1. monoclinic Lu6TePtSeO16 (C2/c), (110) slab, from the bulk band edges: ML-r²SCAN valence band maximum below the vacuum level 5.2 eV
2. rhombohedral InMo(BO3)2 (R-3): ML-r²SCAN+U and HSE06 static dielectric constant ε0 8